Q: What does ML-r²SCAN give for Rh<sub>6</sub>BiTe<sub>2</sub> in I4mm?
A: The E<sub>f</sub> is -0.17 eV per atom.

Task: estimate the ML-r²SCAN result for Ba<sub>6</sub>Sr<sub>2</sub>Te<sub>2</sub>As<sub>3</sub>P in P-1.
Answer: E<sub>f</sub> -1.58 eV per atom

Q: What does ML-r²SCAN+U give for CoAl<sub>3</sub>O<sub>6</sub> in Ibca?
A: The E<sub>f</sub> is -2.84 eV per atom.

Q: What does ML-r²SCAN give for BiTa<sub>2</sub>O<sub>7</sub> in P6/mmm?
A: The E<sub>f</sub> is -2.35 eV per atom.